Surrogate-model predictions

surrogate HSE predicts that W on Zr's site next to interstitial Fe in monoclinic ZrO2 [P21/c] has a binding energy ((W_Zr-Feᵢ)³⁺ from W_Zr²⁺ + Feᵢ¹⁺, isolated defects minus complex) of -0.18 eV.
ML-HSE predicts that the (Liᵢ + As_Ga) complex in GaAs (gallium arsenide) has a binding energy ((As_Ga-Liᵢ)¹⁻ from As_Ga⁰ + Liᵢ¹⁺ + 2 e⁻, isolated defects minus complex) of 0.37 eV.